Estimated by a model fitted to DFT

CsCl-type SmRh (110) covered by orthorhombic TiSi (001)
functional: ML-estimated r²SCAN+rVV10
separation work: 2.76 J m-2

tetragonal Cs2HgO2 (101) covered by rhombohedral KLaS2 (0001)
functional: ML-estimated r²SCAN+rVV10
separation work: 0.78 J m-2

fcc Rh (111) covered by 413 MAX phase AlTi4N3 (0001)
functional: ML-estimated r²SCAN+rVV10
separation work: 6.23 J m-2

cubic LaPt2 (111) covered by tetragonal Pt3Ge (211)
functional: ML-estimated r²SCAN+rVV10
separation work: 3.92 J m-2